Rough figures, taken from calculations and perturbed at random

crystal; symmetry; system; theory; remark; result
wurtzite GaN; -; interstitial Li immediately neighbouring a single Mn atom replacing Ga; approximate HSE06; -; ε(+2/+1) − E_V 0.94 eV
C-type Y2O3; -; complex of fluorine on the oxygen site and an extra, interstitial oxygen atom; approximate HSE06; "the host may rearrange around F_O–O_i(+2); the host may rearrange around F_O–O_i(+1)"; (+2/+1) level measured from the valence band maximum 0.54 eV
silicon; -; 1NN complex of the C_i defect with P at a site normally held by Si; approximate HSE06; -; transition level above valence band (+1/0) 1.56 eV
HfZrO4; Pc; Sc_Hf-V_O complex, an ordered alloy; approximate HSE06; -; transition level above valence band (-1/-2) 5.51 eV
HfSiO4; I41/amd; substitutional N on the O site with the V_O defect as its nearest neighbour; approximate HSE06; -; -1/-3 thermodynamic level (from VBM) 6.39 eV
wurtzite AlN; P63mc; Mg occupying one Al site paired with Si at a site normally held by Al at nearest-neighbour distance; approximate HSE06; -; thermodynamic +1/0 level above the valence band 0.4 eV
CuAu-I ordered InGaAs2; P-4m2; gallium vacancy beside substitutional silicon on the gallium sublattice, an ordered alloy; approximate HSE06; "Si_Ga–v_Ga(-2) can rearrange into a lower defect; Si_Ga–v_Ga can rearrange into a lower defect"; position of the -1/-2 level above the VBM 0.28 eV
corundum (Al2O3); -; N on O's site next to interstitial Cu; approximate HSE06; -; location of ε(+3/+2) above the valence band edge 0.72 eV
MgO; Fm-3m; B substituting for Mg with one Ti atom in place of a host Mg atom as its nearest neighbour; approximate HSE06; "B_Mg–Ti_Mg(-2) has rearranged away from the named sites; the host may rearrange around B_Mg–Ti_Mg(-2); some electrons of B_Mg–Ti_Mg(-2) may be the host's own; B_Mg–Ti_Mg can rearrange into a lower defect"; transition level above valence band (-1/-2) 5.81 eV
diamond; -; C interstitial; approximate HSE06; -; position of the 0/-1 level above the VBM 4.79 eV
wurtzite ZnO; -; lithium atom occupying a zinc site; approximate HSE06; "a level of Li_Zn(0) may be missing; Li_Zn probably holds its hole too weakly here"; transition level above valence band (0/-1) 0.39 eV
InGaZnO4; P2/m; fluorine on the oxygen site next to a Li_Zn substitution, an ordered alloy; approximate HSE06; -; transition level above valence band (+1/0) -0.16 eV
m-ZrO2; -; Hf_Zr-Mg_Zr pair; approximate HSE06; the host may rearrange around Hf_Zr–Mg_Zr(+1); +1/0 thermodynamic level (from VBM) 0.77 eV
alpha-quartz SiO2; P3221; C replacing an O atom next to Zr in place of one Si atom; approximate HSE06; the host may rearrange around C_O–Zr_Si(+1); ε(+1/0) above the valence band maximum 3.13 eV
A-type La2O3; -; lanthanum vacancy; approximate HSE06; "the host may rearrange around v_La(0); the host may rearrange around v_La(-1)"; 0/-1 thermodynamic level (from VBM) 0.95 eV
β-Ga2O3; -; Si occupying one Ga site with a single S atom replacing O as its nearest neighbour; approximate HSE06; "S_O–Si_Ga(+7) may not be converged; S_O–Si_Ga(+5) has rearranged away from the named sites; S_O–Si_Ga(+5) may not be converged; the host may rearrange around S_O–Si_Ga(+5); the host may rearrange around S_O–Si_Ga(+7)"; (+7/+5) level measured from the valence band maximum 0.34 eV
zinc-blende GaAs; -; H interstitial as a nearest neighbour of the V_Ga defect; approximate HSE06; v_Ga–H_i can rearrange into a lower defect; 0/-1 ionization level above the VBM 0.51 eV
c-BAs; -; 1NN complex of the Be-on-B substitution with C occupying one As site; approximate HSE06; Be_B–C_As(0) may not be converged; 0/-1 charge-state transition energy above the VBM -0.09 eV
4H-SiC; -; complex formed by Si-site vanadium and C-site S; approximate HSE06 hybrid DFT; -; (+1/+2) CTL above the VBM 0.89 eV
2H-MoS2; P63/mmc; Ti substituting for Mo; approximate HSE06; -; ε(-1/-2) − E_V 0.04 eV
zinc-blende BN; -; one Mg atom in place of a host B atom adjacent to a single C atom replacing N; approximate HSE06; -; +1/0 ionization level above the VBM -0.41 eV
monoclinic HfO2; -; N on the O sublattice next to the O vacancy; approximate HSE06; the host may rearrange around N_O–v_O(+5); +5/+4 ionization level above the VBM 0.52 eV
diamond-cubic Ge; Fd-3m; 1NN complex of the Bi-on-Ge substitution with a vacancy on the Ge sublattice; approximate HSE06; -; transition level for -1/-2 relative to the VBM 0.4 eV
bixbyite In2O3; -; Mg on the In site next to N in place of one O atom; approximate HSE06; -; ε(+1/-1) referenced to the valence band edge 1.83 eV